To the reader: each result here is what a machine-learned model estimates the named functional would give, not a calculation or measurement. Some random noise has been added.

Applied to interstitial aluminum placed at the a-ScTaO4-on-Si(001) interface (remark: an idealized interface; a learned potential made the glass), ML-r²SCAN gives the interfacial dopant segregation energy as -2.49 eV.
For a bromine atom occupying an oxygen lattice site next to a hafnium atom occupying a gallium lattice site in monoclinic Ga2O3, the binding energy (positive if they attract) (between neutral defects) at the ML-HSE level of theory is about -0.30 eV.
The value we adopt for the ML-HSE binding energy Eb for neutral pair from neutral constituents (energy released on pairing) of In on La's site next to interstitial Ti in rhombohedral LaAlO3 (R-3c) is 4.08 eV.
In the case of beryllium at a site normally held by Si at the interface between Au (fcc) and Si(111) (remark: an idealized interface), the segregation energy (negative when the best interface site is more stable than a site inside the semiconductor) from ML-r²SCAN is about -1.9 eV.
The short answer is that the ML-HSE binding energy for neutral defects (energy released on pairing) for Zn on B's site next to interstitial Ru in cubic BAs (F-43m) is about 2.3 eV.
According to ML-HSE, the pair binding energy for ML MoSe2 in which a vacant Se site has captured an added niobium atom on top of the layer (remark: all defects neutral) equals about 2.9 eV.
This section concerns the Se–vacancy complex (SeAs–VB) in cubic boron monoarsenide (F-43m), whose binding energy (positive if they attract) (between neutral defects) in ML-HSE is about 2.17 eV.
Question: For a defect pair of cadmium on the zirconium site and silicon on the oxygen site in monoclinic ZrO2 (P2_1/c, No. 14), what is the Eb for neutral defects (> 0 is attractive) in ML-HSE? Answer: 3.77 eV.
The entry for one sulfur atom in an interstitial position sitting between the TiGe2 (C54) film and the Si(111) surface (remark: an idealized interface) records the ML-r²SCAN segregation energy per dopant atom as -3.5 eV.
What does ML-r²SCAN give for the dopant segregation energy (positive if the dopant prefers the semiconductor interior to every interface site) of tellurium on a host lattice site at the junction of a-Zr0.9Al0.1O1.95 and Si(001) (remark: an idealized interface; a learned potential made the glass)? about -0.8 eV.
Checked the ML-r2SCAN+rVV10 impurity-modified work of separation for Cr(110) on Zr-terminated Zr2SnC(0001) (211 MAX type) with 9.2 sulfur atoms per square nanometre where the two meet (remark: this method has passed no lab check, and failed one on pairs that react) and got about 2.9 J/m2.
Result for the cobalt–tantalum complex (Co_Ge–Ta_Ge) in zinc-blende Si0.5Ge0.5 (an ordered alloy), ML-HSE level, pair binding energy (neutral defects, > 0 is attractive): 1.9 eV.
The short answer is that the ML-r²SCAN dopant segregation energy (positive if the dopant prefers the semiconductor interior to every interface site) for an interface between YB2 and Si(001) containing an extra ruthenium atom between lattice sites (remark: an idealized interface) is about -2.70 eV.
Based on ML-r²SCAN, the relaxed work of separation (cost per unit area of detaching the film, with the impurity on the more favourable face) for Cr(110)/Si2N2O(110) (sinoite type) with chlorine impurities at 1.3e15 cm⁻² between film and substrate (remark: not checked against measurements) is estimated at 0.1 J/m2.
Estimated binding energy (positive if they attract) (between neutral defects) for the zinc-arsenic pair (Zn_Ge–As_Ge) in α-Ge (ML-HSE): 1.3 eV.
In the case of indium occupying one Te site and the nitrogen-on-Mo substitution on neighbouring sites in ML MoTe2, the binding energy (drop in energy from two distant neutral defects to one neutral pair) from ML-HSE is 2.4 eV.
With exchange and correlation described by ML-r²SCAN, the segregation energy (energy change on moving the dopant from inside the semiconductor to its most stable interface site) for Hf4CuSi4 (relaxed from COD 7213544) on Si(110) with selenium occupying one Si site at the interface (remark: an idealized interface) is about -3.39 eV.
The entry for a film of Re(0001) on MgWO4(-111) (wolframite type) with 6.0e14 atoms/cm² of magnesium at the interface (remark: this method failed a lab check: a work of adhesion's change between two substrates) records the ML-r2SCAN+rVV10 relaxed interfacial work of separation as 1.2 J/m2.
